ML-r2SCAN+rVV10 with HSE06 band edges gives Fm-3m CaS(100) on P-3m1 SrMg2N2(0001) a valence band discontinuity ΔEv (positive if higher in CaS) of -1.28 eV. ML-r2SCAN+rVV10 with HSE06 band edges predicts that tetragonal MgSiAs2(001)/cubic CdTe(110) has a valence band discontinuity ΔEv (positive if higher in MgSiAs2) of 0.15 eV. ML-r2SCAN+rVV10 with HSE06 band edges gives cubic Si(111)/cubic Rb2Se(111) a valence band discontinuity ΔEv (positive if higher in Si) of 0.64 eV. ML-r2SCAN+rVV10 with HSE06 band edges gives orthorhombic Sb2S3(100)/cubic PbTe(110) a valence band discontinuity ΔEv (positive if higher in Sb2S3) of -1.05 eV.